Rough figures, taken from calculations and perturbed at random.

The approximate r2SCAN+rVV10 prediction for the work of separation without relaxation of the Pd(110)/monolayer WSi<sub>2</sub>N<sub>4</sub> contact is about 0.7 J m-2.
The conduction band offset of In<sub>0.8125</sub>Al<sub>0.1875</sub>As with respect to InP that approximate HSE06 with spin–orbit coupling assigns to the InP/In<sub>0.8125</sub>Al<sub>0.1875</sub>As interface, strained to InP (110) is about -0.2 eV.
Estimated E<sub>mig</sub> for 3D diffusion for interstitial Sb (Sb<sub>i</sub>) diffusion in zinc-blende ZnSe (singly positive) (approximate r2SCAN): 0.51 eV.
Estimated conduction band offset of Rb<sub>2</sub>O with respect to AlGaAs<sub>2</sub> for a Fm-3m Rb<sub>2</sub>O(111)/P-4m2 AlGaAs<sub>2</sub>(001) [zincblende (100)] stack (approximate r2SCAN+rVV10 with HSE06 band edges): 0.98 eV.
We consider V<sub>Nb</sub>-mediated Ga<sub>Nb</sub> diffusion in bcc Nb, for which the approximate r2SCAN E<sub>b</sub>(sol–vac) (attraction positive) is 0.41 eV.
The approximate r2SCAN+rVV10 with HSE06 band edges prediction for the valence band offset of Bi<sub>2</sub>Te<sub>3</sub> with respect to ZrSeS of ZrSeS on Bi2Te3 (remark: this method failed a lab check: barrier for holes) is about 0.75 eV.
Turning to B on Si's site next to P on Si's site in β-Si3N4 (P63/m), the approximate HSE06 metastable trap depth E<sub>c</sub> − E<sub>t</sub> (−1/−2) amounts to 2.30 eV.
The E<sub>mig</sub> for 3D diffusion for interstitial Co (Co<sub>i</sub>) diffusion in zinc-blende GaP (singly positive, unpaired electrons: 2), according to approximate r2SCAN, is about 0.84 eV.
In this work, the valence band discontinuity (barrier for holes) for a-Pr<sub>0.9</sub>Ti<sub>0.1</sub>O<sub>0.94</sub>N<sub>0.4</sub> on 4H-SiC (remark: a learned potential made the glass; 4f levels left out) at the approximate r2SCAN with hybrid band edges level is 0.4 eV.
The approximate r2SCAN E<sub>mig</sub> for 3D diffusion for V<sub>Si</sub>-mediated B<sub>Si</sub> diffusion in diamond-cubic Si (net charge 0, unpaired electrons: 1) is 2.4 eV.
Estimated trap level E<sub>t</sub> − E<sub>v</sub> (+2/0) for interstitial H next to interstitial H in wurtzite AlN (P63mc) (approximate r2SCAN): 1.72 eV.
Question: For Ga on Si's site next to N on O's site in alpha-quartz SiO2 (P3221), what is the metastable trap level E<sub>t</sub> − E<sub>v</sub> (+2/+1) in approximate HSE06? Answer: about 0.3 eV.
Approximate r2SCAN | C on S's site next to F on S's site in 2H-MoS2 (P63/mmc) | lowest calculated energy vs. the NN pair (charge -1, separation 4.77 Å) | 1.0 eV
What does approximate HSE06 give for the binding energy E<sub>b</sub> (neutral pair from neutral constituents, energy released on pairing) of a complex of a C substitutional on O and an interstitial Li atom (C<sub>O</sub>–Li<sub>i</sub>) in monoclinic HfO<sub>2</sub>? about 2.92 eV.
In this work, the E<sub>seg</sub> (relative to bulk Si<sub>0.75</sub>Ge<sub>0.25</sub>) for Cu in an interfacial interstitial site of the Si<sub>0.75</sub>Ge<sub>0.25</sub>/Si(001) heterostructure (areal density 0.84 × 10¹⁴ cm⁻²) (remark: the alloy is an ordered stand-in) at the approximate r2SCAN level is about 0.04 eV.
For AlGaSb<sub>2</sub>(001) covered by HfMo<sub>2</sub> (remark: this method failed its lab check), we find the approximate r2SCAN with HSE06 band edges E<sub>c</sub> − E<sub>F</sub> at the interface to be 0.40 eV.
